ML estimates for materials that may not exist.

We ran ML-r2SCAN+rVV10 with HSE06 band edges on Fd-3m C(110) with a P6222 NbGe2(10-10) overlayer (remark: this method failed a lab check) and found that its electron barrier height is 4.2 eV. We ran ML-r2SCAN+rVV10 with HSE06 band edges on Fd-3m C(100) with a Cmcm ScSi(001) overlayer (remark: this method failed a lab check) and found that its electron barrier height is 4.2 eV. When the In0.8125Ga0.1875As0.875Sb0.125–InAs heterointerface, strained to GaSb (110) is calculated with ML-HSE06 + SOC (remark: this method failed a lab check), the conduction band offset (InAs relative to In0.8125Ga0.1875As0.875Sb0.125) is 0.0 eV. When Mg6TaSb2N9 (C2/m) is calculated with ML-r2SCAN, the modulus of rigidity (G) is 138 GPa. We ran an ML model of the study of adsorption in HSE06+D4 (starting from r2SCAN's structures) on a (01-15) slab of Ba6YFe(BO3)6 (R-3, rhombohedral) and found that its energy of adsorption of OH from the D4-corrected HSE06 hybrid functional is 0.8 eV. We ran ML-r2SCAN+rVV10 on monolayer WS2 on NiTe2 and found that its rigid work of separation is 0.3 J/m^2. We ran ML-HSE06 + SOC on the Al0.375Ga0.625As0.25Sb0.75–GaP1−xSbx (x = 0.9375) heterointerface, strained to GaSb (110) (remark: this method failed a lab check) and found that its conduction band offset (GaP0.0625Sb0.9375 relative to Al0.375Ga0.625As0.25Sb0.75) is -0.1 eV. When Ag2HgSnSe3S (Cm, monoclinic) is calculated with ML-r2SCAN+rVV10 (remark: without LO-TO splitting), the highest optical phonon frequency at Γ is 324 1/cm. We ran ML-r2SCAN with HSE06 band edges on AlGaN2(10-10) covered by TiSb (remark: this method failed a lab check) and found that its electron barrier height is 1.2 eV. When a (221) slab of Ni3Pt2 (Cmmm, orthorhombic) is calculated with ML-r2SCAN, the WF is 5.0 eV. We ran ML-r2SCAN on amorphous SiO2/HfO2 with a mixed-oxide dipole layer (75% Ge, 25% Pm) (remark: a learned potential made the glass; this method failed a lab check; the HfO2 is largely crystalline) and found that its threshold voltage shift is -0.18 V. When amorphous tin indium zinc oxide (In/(Sn+In+Zn) = 0.22, Zn/(Sn+In+Zn) = 0.13) is calculated with ML-r2SCAN+rVV10 (remark: a learned potential made the glass), the tensile modulus is 121 GPa. We ran an ML model of the study of a defect (r2SCAN, against HSE06's band edges) on interstitial Na in Cu2CdZrTe4 (I-4, tetragonal) (remark: further charges may be stable) and found that its ΔHf of the defect at EF = E_VBM + Eg/2 in its most favorable growth limit is 1.0 eV. When Mn3Sb5Te9I3 (P-1, triclinic) is calculated with ML-r2SCAN+U+rVV10, the effective mass of electrons is 0.4 m_e. When a neutral Ni vacancy in Ni2MnAl (Fm-3m) (Ni-rich) is calculated with ML-r2SCAN, the formation energy is 1.0 eV. We ran ML-r2SCAN on Th2PdAl3 (P63/mmc, hexagonal) and found that its bulk elastic modulus is 101 GPa. When a neutral N vacancy in Ba6Au2N (P21/c, monoclinic) (nitrogen chemical potential at its upper limit) is calculated with ML-r2SCAN, the formation energy is 1.8 eV. We ran ML-r2SCAN+rVV10 on a (100) slab of KPOF5 (P-1, triclinic) and found that its valence band maximum below the vacuum level is 7.8 eV. When AgMg(110) on La2SiO5(100) (X1 oxyorthosilicate structure) is calculated with ML-r2SCAN+rVV10 with HSE06 band edges, the electron barrier height is 1.9 eV. When amorphous Sb31Ga14Ge14Se41 is calculated with ML-r2SCAN+D3 (remark: a learned potential made the glass), the form. energy is -0.2 eV per atom. We ran ML-r2SCAN+rVV10 on Ca-terminated CaTiO3(010) (orthorhombic perovskite type) covered by Au(001) (remark: this method failed a lab check) and found that its W_sep is 0.8 J/m^2. When Sc5Rh4Zn (P4/mmm, tetragonal) is calculated with ML-r2SCAN, the plasma frequency ωp is 3.9 eV. When a-Si–As–Te–S (6 at.% Si, 45 at.% As, 29 at.% Te and 20 at.% S) is calculated with ML-r2SCAN+D3 (remark: a learned potential made the glass), the form. energy is 0.0 eV per atom. We ran ML-r2SCAN on a (010) slab of KRbPb2I6 (P2/c, monoclinic) and found that its surface formation energy is 0.1 J/m^2.